Crystal	Functional	Valence offset (film less substrate) [eV]
cubic PbTe (111)/rhombohedral ZnPdF₆ (123̄2) heterostructure	ML-r2SCAN+rVV10 with HSE06 band edges	3.38
cubic RuS₂ (100)/orthorhombic Sc₂Se₃ (001) heterostructure	ML-r2SCAN+rVV10 with HSE06 band edges	-0.54
monoclinic ScNbO₄ (110)/cubic GaSb (110) heterostructure	ML-r2SCAN+rVV10 with HSE06 band edges	-4.07
cubic BP (110)/hexagonal Na₃P (101̄0) heterostructure	ML-r2SCAN+rVV10 with HSE06 band edges	-0.65